Properties predicted by machine learning for materials that may not exist

At the ML-r2SCAN+rVV10 with HSE06 band edges level, a NbSe2 contact to 1L-HfSe2 (remark: this method failed a lab check) shows a barrier height ΦBn of 0.88 eV.
According to ML-r2SCAN+rVV10 with HSE06 band edges, a CoSi2(111) contact to 1L-PtTe2 (remark: this method failed a lab check) has a barrier height ΦBn of 0.87 eV.
At the ML-r2SCAN+rVV10 with HSE06 band edges level, a Nb(100) contact to 1L-BiOCl (remark: this method failed a lab check) shows a barrier height ΦBn of -0.59 eV.
According to ML-r2SCAN+rVV10 with HSE06 band edges, a Rh(100) contact to 1L-PtS2 (remark: this method failed a lab check) has a barrier height ΦBn of 1.27 eV.
At the ML-r2SCAN+rVV10 with HSE06 band edges level, a Sb(0001) contact to 1L-ZrSe2 (remark: this method failed a lab check) shows a barrier height ΦBn of 0.21 eV.
According to ML-r2SCAN+rVV10 with HSE06 band edges, a HfTe2 contact to 1L-SnO (remark: this method failed a lab check) has a barrier height ΦBn of 2.63 eV.
At the ML-r2SCAN+rVV10 with HSE06 band edges level, monolayer GeSe on Au(111) (remark: this method failed a lab check) shows a barrier height ΦBn of 1.18 eV.
At the ML-r2SCAN+rVV10 with HSE06 band edges level, an As(0001) contact to 1L-GaS (remark: this method failed a lab check) shows a barrier height ΦBn of 0.76 eV.
According to ML-r2SCAN+rVV10 with HSE06 band edges, a Pd(100) contact to 1L-SnO (remark: this method failed a lab check) has a barrier height ΦBn of 2.08 eV.
According to ML-r2SCAN+rVV10 with HSE06 band edges, a NiTe2 contact to 1L-α-In2Se3 (tetrahedral In down) (remark: this method failed a lab check) has a barrier height ΦBn of 0.60 eV.
At the ML-r2SCAN+rVV10 with HSE06 band edges level, monolayer WSi2N4 on Cu(111) (remark: this method failed a lab check) shows a barrier height ΦBn of 1.23 eV.
At the ML-r2SCAN+rVV10 with HSE06 band edges level, monolayer GeSe on Co(0001) (remark: this method failed a lab check) shows a barrier height ΦBn of 0.98 eV.
According to ML-r2SCAN+rVV10 with HSE06 band edges, a NiSi2(111) contact to 1L-α-In2Se3 (octahedral In down) (remark: this method failed a lab check) has a barrier height ΦBn of -0.44 eV.
At the ML-r2SCAN+rVV10 with HSE06 band edges level, monolayer Bi2Te3 on Os(10-10) (remark: this method failed a lab check) shows a barrier height ΦBn of -0.48 eV.
At the ML-r2SCAN+rVV10 with HSE06 band edges level, a Cu(110) contact to 1L-SnSe (remark: this method failed a lab check) shows a barrier height ΦBn of 0.56 eV.
At the ML-r2SCAN+rVV10 with HSE06 band edges level, monolayer TiS3 on TiN(100) (remark: this method failed a lab check) shows a barrier height ΦBn of 0.08 eV.